ML estimates for possibly hypothetical materials.

Calculations on ordered Sr3Te0.5S1.5Po (C2/m) with ML-r2SCAN and r2SCAN+rVV10 yield a low-frequency dielectric constant of 11.4.
Calculations on a SrTi0.75Sn0.25O3/BaTiO3 heterostructure, pseudomorphic on PrScO3(001) with an ML model of a dielectric-dependent hybrid with spin–orbit coupling (remark: this method failed a lab check) yield a valence band step from BaTiO3 to SrSn0.25Ti0.75O3 of -0.25 eV.
With ML-HSE06, we obtain for a strontium interstitial (Sr_{i}) in Sr5Ge2N6 (C2/c) (remark: further charges may be stable) a trap level Et − Ev (1+/0) of 2.53 eV.
With ML-r2SCAN, we obtain for SnMn2O6 (C2/c) a high-frequency dielectric constant ε∞ (r2SCAN) of 6.77.